Estimated by a model fitted to DFT

ML-predicted HSE06 run on cassiterite (SnO₂), substitutional Lu impurity at the Sn site complexed with a substitutional Sb impurity at the Sn site finished: pairing energy ((Lu_Sn–Sb_Sn)⁺ from Lu_Sn⁰ + Sb_Sn⁺, isolated defects minus complex) = 0.25 eV
ML-estimated HSE06 run on wurtzite GaN, substitutional Hf impurity at the Ga site complexed with a Mn interstitial defect finished: pairing energy ((Hf_Ga–Mnᵢ)²⁺ from Hf_Ga⁺ + Mnᵢ⁺, isolated defects minus complex) = -0.25 eV
surrogate HSE06 run on 4H-SiC, substitutional Ti impurity at the Si site complexed with a Ni interstitial defect finished: pairing energy ((Ti_Si–Niᵢ)²⁺ from Ti_Si⁰ + Niᵢ²⁺, isolated defects minus complex) = 0.46 eV
ML-HSE06 run on monoclinic HfO₂ in P2₁/c, substitutional Br impurity at the O site complexed with a substitutional S impurity at the O site finished: pairing energy (Fermi level in the middle of the gap, isolated defects minus complex) = 0.49 eV